ML-DFT-r2SCAN predicts that the (11-20) surface of Cu4Si12Ag3Ge12Pd (P3m1) has a surface energy σ of 1.12 J m-2.
ML-DFT-r2SCAN gives the (103) surface of Sn3Pt4PdLa2 (P-4m2) a surface energy σ of 1.02 J m-2.